Task: estimate the ML-DFT (r2SCAN) result for rhombohedral DyGa8SiOs2Pt6 (No. 148).
Answer: plasma frequency 3.04 eV